Machine-learning estimates for real and hypothetical materials (not calculations)

ML-r2SCAN predicts that K2AsS3 in #14 has an electronic band gap at the r2SCAN level without SOC of 2.53 eV. ML-r2SCAN gives CaSr3Te4 in I4/mmm an electronic band gap at the r2SCAN level without SOC of 2.09 eV. ML-r2SCAN gives CaSn(AlO3)2 in R-3 an electronic band gap at the r2SCAN level without SOC of 4.76 eV. ML-r2SCAN gives BaAsCuS3 in #11 an electronic band gap at the r2SCAN level without SOC of 0.66 eV.